| Formula | Symmetry | Method | Result |
|---|---|---|---|
| Mg$_{12}$CaSr$_2$Te$_{15}$ | P4bm, #100 | ML-r2SCAN and r2SCAN+rVV10 | electronic permittivity 5.4 |
| Rb$_3$K$_2$Cs$_3$Te$_2$O$_2$ | Cc, #9 | ML-hybrid DFT (HSE06) | electronic permittivity 3.5 |
| GdBiS3 | R-3 | ML-HSE06, on the structure from r2SCAN | electronic permittivity in HSE06 7.8 |
| AuMgLaP$_2$ | P3m1, #156 | ML-DFT (r2SCAN) | electronic permittivity 14 |
| PbGa$_4$O$_7$ | P$\bar{3}$m1, #164 | ML-DFT (r2SCAN) | electronic permittivity 3.7 |
| KAcTiO4 | Cmm2 | ML-hybrid DFT (HSE06) | electronic permittivity 4.0 |
| ZnCa$_2$HfF$_8$ | C222$_1$, #20 | ML-r2SCAN and HSE06 | electronic permittivity 2.5 |
| Ga$_4$Ba$_4$KAsO$_{13}$ | Pbam, #55 | ML-hybrid DFT (HSE06) | electronic permittivity 3.3 |
| BaZn2Sn2Se5 | P21 | ML-hybrid DFT (HSE06) | electronic permittivity 8.0 |
| K2RbInAs3P | P-3m1 | ML-DFT (r2SCAN) | electronic permittivity by r2SCAN 6.6 |
| CuYP$_2$S$_6$ | P2$_1$, #4 | ML-DFT (r2SCAN) | electronic permittivity by r2SCAN 5.9 |
| beryllium chromate | I$\bar{4}$, #82 | ML-DFT (r2SCAN) | electronic permittivity by r2SCAN 3.1 |
| GaMgSiH$_2$Br$_2$ | C2/c, #15 | ML-hybrid DFT (HSE06) | electronic permittivity 4.2 |
| Ti$_4$La$_4$BaO$_{15}$ | Fdd2, #43 | ML-DFT-PBEsol | electronic permittivity 6.0 |
| ZrVO2Cl2 | Pmm2 | ML-r2SCAN and r2SCAN+rVV10 | electronic permittivity 4.1 |
| KMgVO4 | P21/c | ML-r2SCANh | electronic permittivity 2.6 |
| Al$_4$ThC$_4$ | P4/n, #85 | ML-DFT (r2SCAN) | electronic permittivity by r2SCAN 11 |
| ScYO$_2$S | P2$_1$/m, #11 | ML-DFT (r2SCAN) | electronic permittivity 4.9 |
| La$_3$K$_3$Te$_6$As$_4$Se$_6$ | R$\bar{3}$m, #166 | ML-hybrid DFT (HSE06) | electronic permittivity 10 |
| Cu$_7$BiO$_3$F$_{13}$ | P2$_1$, #4 | ML-DFT (r2SCAN) | electronic permittivity by r2SCAN 4.2 |
| potassium oxide | R$\bar{3}$m, #166 | ML-r2SCAN and r2SCAN+rVV10 | electronic permittivity 2.9 |
| Ti$_2$HgO$_5$ | Cmcm, #63 | ML-hybrid DFT (HSE06) | electronic permittivity 4.7 |
| CdV4O11 | Cmcm | ML-DFT (r2SCAN) | electronic permittivity by r2SCAN 4.4 |
| Ba3Ca3Mg2Se8 | Pnnm | ML-DFT (r2SCAN) | electronic permittivity 5.0 |